Surrogate-model predictions

ML-predicted r2SCAN+rVV10 gives Pm-3m NdCd(110) on R-3c LaAlO3(11-20) (remark: this method failed a lab check: work of separation) a work of separation of 1.8 J/m².

ML-predicted r2SCAN+rVV10 gives ZrB$_2$(0001) on Ti(10$\bar{1}$1) a work of separation of 7.6 J/m².